Output of a DFT surrogate:

According to ML-DFT-r2SCAN, AlHg$_{4}$Ca(130) surface [Cmmm, orthorhombic] has an E$_{surf}$ of 0.5 J/m². At the ML-r2SCAN+rVV10 level, CaPbK$_{2}$Br$_{2}$Cl$_{4}$(21$\bar{1}$) surface [P2$_{1}$/c, monoclinic] shows an E$_{surf}$ of 0.3 J/m². According to ML-DFT-r2SCAN, Mo$_{2}$V$_{9}$NbC$_{12}$(21$\bar{3}$0) surface [P$\bar{6}$m2, hexagonal] has an E$_{surf}$ of 3.2 J/m². At the ML-DFT-r2SCAN level, Al$_{5}$B$_{7}$N$_{14}$(011) surface [Cmcm, orthorhombic] shows an E$_{surf}$ of 1.7 J/m². At the ML-DFT-r2SCAN level, GaLa$_{2}$Te(211) surface [Fm$\bar{3}$m, cubic] shows an E$_{surf}$ of 0.6 J/m². According to ML-DFT-r2SCAN, Mn$_{2}$BaGe$_{2}$(001) surface [I4/mmm, tetragonal] has an E$_{surf}$ of 0.8 J/m². According to ML-DFT-r2SCAN, the (211) surface of Ir4Pt5 [I4/mmm] has an E$_{surf}$ of 2.3 J/m². At the ML-r2SCAN+rVV10 level, Bi$_{3}$Ga$_{4}$InZn$_{4}$As$_{4}$(0001) surface [R3m, rhombohedral] shows an E$_{surf}$ of 0.6 J/m².